RaZr3Ni4O11 (space group Cm); ML-r2SCAN+U; distance to the next conduction band of its spin 0.05 eV
trigonal CaTe$_2$O$_6$F$_2$ (space group No. 147); ML-r2SCAN+rVV10 shifted to the HSE06 gap; direct absorption at 589 nm 0.0 per μm
Zr6Tl3Ag2F31 (space group P-1); ML-r2SCAN shifted to the HSE06 gap; direct absorption at 589 nm 0.0 per μm
orthorhombic NaZrSnF$_7$ (space group No. 53); ML-r2SCAN shifted to the HSE06 gap; direct absorption at 589 nm 0.0 per μm